Machine-learning estimates

At the ML model of a learned potential level, non-crystalline Ga9Sb14Si5Te72 shows a density of 5.55 g/cm³.
At the ML-r2SCAN level, a Ga4Sn3(101) slab (P1) shows a surface energy of 0.62 J/m2.
At the ML-DD-RSH-CAM level, S-site F (FS) in PSeTeS (P2_1/c) (remark: further charges may be stable) shows a transition level above valence band (0/-1) of 1.13 eV.
According to ML-r2SCAN, a Rh8Ru(100) slab (I4/mmm) has a work function of 4.57 eV.
At the ML-r2SCAN level, Pb in Ti at 700 K shows a free energy of segregation to grain boundaries of -0.34 eV.
At the ML-r2SCAN level, GaIr5W4 (P4/mmm) shows a predicted band gap of 0.00 eV.
At the ML-r2SCAN level, Co2Mo (I4/mmm) (remark: without LO-TO splitting) shows a highest zone-center phonon frequency of 274 cm-1.
According to ML-r2SCAN, Ga5PdY6 (Cmmm) has a bulk modulus of 73 GPa.
According to ML-r2SCAN+rVV10, La4O4Se3 (100) on tetragonal GeO2 (110) (remark: this method failed a lab check) has a work of separation of 0.91 J/m².
At the ML-r2SCAN level, Ag4RhLa5 (P4/mmm) shows a formation energy of -0.34 eV/atom.
According to ML-r2SCAN, non-crystalline Ge38Sb11Se27Te24 (remark: a learned potential made the glass) has a static dielectric constant of 27.9.
At the ML-HSE06 level, PaCa3K2Se6 (C2) shows a predicted band gap of 2.43 eV.
At the ML-r2SCAN level, LaRhGe2 (Immm) shows a plasma frequency of 2.97 eV.
At the ML-r2SCAN level, LaB15Mo9Au2 (P-3) shows a formation energy of -0.41 eV/atom.
According to ML-r2SCAN with HSE06 band edges, YCo5 on 4H-SiC(0001) (remark: this method failed a lab check) has an electron barrier of 1.35 eV.
According to ML-r2SCAN, RuGe4 (P3_121) has a plasma frequency of 1.36 eV.